To the reader: each result here is what a machine-learned model estimates the named functional would give, not a calculation or measurement. Some random noise has been added.

In the case of the 1NN complex of a vacancy with Y at a site normally held by Si in Si, the binding energy (cost of moving the two defects far apart, all species neutral) from ML-predicted HSE06 is about 3.19 eV.
Method: ML-predicted HSE06; property: neutral-state binding energy; structure: the nearest-neighbour pair of Al substituting for Ge and Si substituting for Ge in Ge (Fd-3m); value: about -0.20 eV.
This section concerns the nearest-neighbour configuration of the H-on-O substitution and a single Ti interstitial in rutile TiO2 (remark: all defects neutral), whose pairwise binding energy in ML-predicted HSE06 is about 0.61 eV.
Note that the ML-predicted HSE06 binding energy for interstitial Cu as a nearest neighbour of Te occupying one O site in θ-Al2O3 (remark: all defects neutral) is -0.47 eV.
Property: relaxed work of separation (impurity left on the energetically preferred surface); system: a film of La(111) on Ti2N(101) (anti-rutile structure) with Cl at an areal density of 2.6 nm^-2 at the interface (remark: this method has passed no lab check, and failed one on pairs that react); ML-predicted r2SCAN+rVV10 value: 1.87 J/m2.
